Please note that all values here are machine-learned estimates of the indicated method's results, not actual calculations or measurements. Some random noise has been added.

When a complex of one Ag atom in an interstitial position and H on the O sublattice at nearest-neighbour separation in litharge-type SnO (remark: all defects neutral) is treated with surrogate HSE06, the pair binding energy is 0.4 eV.
With surrogate HSE06, the neutral binding energy (referenced to the two isolated neutral defects, positive if pairing is favoured) for a single Al interstitial next to Ag occupying one Ge site in rutile GeO2 is 4.9 eV.
For reference, the surrogate HSE06 binding energy (drop in energy from two distant neutral defects to one neutral pair) for C occupying one Ga site and the Mn_Ga substitutional defect side by side in GaN (P63mc) is 0.91 eV.
The pair binding energy that surrogate HSE06 assigns to the H_O substitutional defect immediately neighbouring substitutional Mn on the Mg site in MgO (remark: all defects neutral) is about 4.2 eV.
The table lists the surrogate HSE06 defect binding energy (pair and separate parts all uncharged, positive means bound) for TiO2 (I41/amd) with Sc at an interstitial site sitting right next to interstitial Zn as -0.44 eV.
